Estimated by a model fitted to DFT

At the ML-estimated r²SCAN+rVV10 level, P6/mmm YSi2(10-11) on Cmcm LaRh(010) shows a separation work of 1.67 J/m2.

According to ML-estimated r²SCAN+rVV10, cubic LaZn(100) grown on orthorhombic Y<sub>3</sub>Ge<sub>5</sub>(011) has a separation work of 2.33 J/m2.

According to ML-estimated r²SCAN+rVV10, tetragonal Sn(110) grown on tetragonal LaCuOS(101) (remark: this method failed a lab check: work of separation) has a separation work of 0.7 J/m2.

According to ML-estimated r²SCAN+rVV10, hexagonal NbB<sub>2</sub>(10-11) grown on MAX-phase Ti<sub>2</sub>GaN(0001) has a separation work of 4.6 J/m2.

According to ML-estimated r²SCAN+rVV10, Re(0001) on Zr-ended SrZrO3(101) (orthorhombic perovskite structure) (remark: this method failed a lab check: a work of adhesion's change between two substrates) has an ideal work of separation (W<sub>sep</sub>) of 1.52 J/m2.

According to ML-estimated r²SCAN+rVV10, P42/mnm V8N(100) on P63/mmc Ta2GaC(0001) has a separation work of 5.72 J/m2.

At the ML-estimated r²SCAN+rVV10 level, bcc K(110) grown on fluorite CaF<sub>2</sub>(110) (remark: this method failed a lab check: work of separation) shows a separation work of 0.37 J/m2.

At the ML-estimated r²SCAN+rVV10 level, I-4 Zr3Te(110) on Pnma LaLuO3(100) (remark: this method failed a lab check: work of separation) shows a separation work of 2.07 J/m2.